Source of all values: a machine-learned model estimating the named method's output, not calculations or measurements. Some random noise has been added.

Our surrogate r2SCAN estimate of the work of separation after relaxation for Cu3Au(111)/C49-type TiSi2(111) with N at 11.7 atoms per nm² between film and substrate (remark: not checked against measurements) is about 1.0 J/m2.
Turning to Ag(001) deposited over C at 6.8 atoms per nm² on W-ended tungsten carbide-type WC(0001) (remark: this method has passed no lab check, and failed one on pairs that react), the surrogate r2SCAN+rVV10 relaxed separation energy per unit area amounts to 2.2 J/m².
Modelling Rh(111) on β-YF3-type YF3(010) with 11.7 atoms of Cl per square nanometre trapped beneath the film (remark: not checked against measurements) with surrogate r2SCAN, one finds that the separation energy per unit area (after relaxation, impurity kept on the side that minimizes the energy) is 0.1 J/m².
The surrogate r2SCAN+rVV10 number for the relaxed separation work (lower of the values for leaving the impurity on the film or on the substrate) of an overlayer of Cu3Au(111) on Al-ended 211 MAX-type Ti2AlN(0001) with 1/3 ML of O at the buried interface (remark: this method has passed no lab check, and failed one on pairs that react) is about 2.55 J/m2.
With exchange and correlation described by surrogate r2SCAN, the relaxed separation work (lower of the values for leaving the impurity on the film or on the substrate) for Au(001) bonded to RuSi(110) (caesium chloride structure) with B at a coverage of 2/3 ML in between (remark: not checked against measurements) is 2.0 J/m².
